Machine-learning estimates, not calculations

Ir(001)/β-silicon nitride-type Si₃N₄(0001) interface
functional: ML-estimated r2SCAN+rVV10
remark: this method failed its lab check
work of separation: 2.8 J/m²

BaTiSi₃O₉(0001) (P6̄c2) with a TiO₂(110) (P4₂/mnm) overlayer
functional: ML-estimated r2SCAN+rVV10
work of separation: 1.63 J/m²

Cs₂ZrCl₆(100) (Fm3̄m) with a Fe₂B(001) (I4/mcm) overlayer
functional: ML-estimated r2SCAN+rVV10
remark: this method failed a lab check: work of separation
work of separation: 0.23 J/m²

Sr₂ZnN₂(110) (I4/mmm) with an InSe(0001) (R3m) overlayer
functional: ML-estimated r2SCAN+rVV10
work of separation: 0.37 J/m²

NbAs(001) (I4₁md) with an Yb(110) (Fm3̄m) overlayer
functional: ML-estimated r2SCAN+rVV10
work of separation: 2.48 J/m²

TiSi(110) (Pnma) with a Cr₃C(010) (Pnma) overlayer
functional: ML-estimated r2SCAN+rVV10
work of separation: 4.97 J/m²

NdAlO₃(112̄0) (R3̄c) with a Hf₅Si₃(101̄0) (P6₃/mcm) overlayer
functional: ML-estimated r2SCAN+rVV10
remark: this method failed a lab check: work of separation
work of separation: 2.83 J/m²

P63/mmc ScTe(10-10) on Pnma IrGe(101)
functional: ML-estimated r2SCAN+rVV10
work of separation: 1.41 J/m²

CaP(101̄0) (P6̄2m) with a SrMg₂Bi₂(101̄1) (P3̄m1) overlayer
functional: ML-estimated r2SCAN+rVV10
work of separation: 1.07 J/m²

Pm-3m LuPd(100) on Fm-3m Li2Te(110)
functional: ML-estimated r2SCAN+rVV10
remark: this method failed a lab check: work of separation
work of separation: 0.96 J/m²

Zr₅Ge₃(101̄0) (P6₃/mcm) with a Sc₂C(0001) (P3̄m1) overlayer
functional: ML-estimated r2SCAN+rVV10
work of separation: 3.01 J/m²

ZnCl₂(100) (Pna2₁) with a CoGe₂(110) (Cmce) overlayer
functional: ML-estimated r2SCAN+rVV10
remark: this method failed a lab check: work of separation
work of separation: 0.96 J/m²

HgCdO₂(100) (C2/m) with a VH₂(110) (Fm3̄m) overlayer
functional: ML-estimated r2SCAN+rVV10
remark: this method failed a lab check: work of separation
work of separation: 1.93 J/m²

Sn(100)/Ti₂N(101) interface
functional: ML-estimated r2SCAN+rVV10
remark: this method has passed no lab check, and failed one on pairs that react
work of separation: 2.51 J/m²

CaO(100) (Fm3̄m) with a GaN(110) (F4̄3m) overlayer
functional: ML-estimated r2SCAN+rVV10
work of separation: 0.88 J/m²

Ni(111) (Fm3̄m) with a Ni₃Si(111) (Pm3̄m) overlayer
functional: ML-estimated r2SCAN+rVV10
work of separation: 4.95 J/m²

I41/amd YSi2(001) on Fm-3m Co2MnGe(100)
functional: ML-estimated r2SCAN+rVV10
work of separation: 4.9 J/m²

Lu₂Si₂O₇(110) (C2/m) with a CaHBr(001) (P4/nmm) overlayer
functional: ML-estimated r2SCAN+rVV10
work of separation: 0.34 J/m²

Pm-3m NiAl(110) on P4/mbm RbAlF4(111)
functional: ML-estimated r2SCAN+rVV10
remark: this method failed a lab check: work of separation
work of separation: 0.41 J/m²

KBiS₂(112̄0) (R3̄m) with a SnS(100) (Pnma) overlayer
functional: ML-estimated r2SCAN+rVV10
work of separation: 0.36 J/m²

V₈N(100) (P4₂/mnm) with a Pd₃Sn(100) (Pm3̄m) overlayer
functional: ML-estimated r2SCAN+rVV10
work of separation: 4.75 J/m²

Pmmn TaNi3(010) on Fd-3m Si(100)
functional: ML-estimated r2SCAN+rVV10
remark: this method failed a lab check: work of separation
work of separation: 4.34 J/m²

YAg(100) (Pm3̄m) with a ZrTe(101̄1) (P6̄m2) overlayer
functional: ML-estimated r2SCAN+rVV10
work of separation: 2.25 J/m²

Lu₂Ti₂O₇(100) (Fd3̄m) with a HfGeO₄(001) (I4₁/a) overlayer
functional: ML-estimated r2SCAN+rVV10
work of separation: 2.12 J/m²

Cu₂GeTe₃(010) (Imm2) with a Nb₃Al₂C(110) (P4₁32) overlayer
functional: ML-estimated r2SCAN+rVV10
work of separation: 2.28 J/m²

La(001)/MoC(101̄0) interface
functional: ML-estimated r2SCAN+rVV10
remark: this method has passed no lab check, and failed one on pairs that react
work of separation: 3.63 J/m²

CuAl₂(101) (I4/mcm) with a Zn(101̄0) (P6₃/mmc) overlayer
functional: ML-estimated r2SCAN+rVV10
work of separation: 2.09 J/m²

Pt₃Ge(211) (I4/mcm) with a Pt(111) (Fm3̄m) overlayer
functional: ML-estimated r2SCAN+rVV10
work of separation: 3.31 J/m²

CdS(112̄0) (P6₃mc) with an Y₄C₅(010) (Pbam) overlayer
functional: ML-estimated r2SCAN+rVV10
remark: this method failed a lab check: work of separation
work of separation: 1.8 J/m²

Pnma Ni2Ge(101) on Immm Ti3B4(001)
functional: ML-estimated r2SCAN+rVV10
work of separation: 3.85 J/m²

ZrGe₂(010) (Cmcm) with a Fe₄N(111) (Pm3̄m) overlayer
functional: ML-estimated r2SCAN+rVV10
work of separation: 3.84 J/m²

CaAgAs(101̄0) (P6̄2m) with a Tl(101̄1) (P6₃/mmc) overlayer
functional: ML-estimated r2SCAN+rVV10
remark: this method failed a lab check: work of separation
work of separation: 1.2 J/m²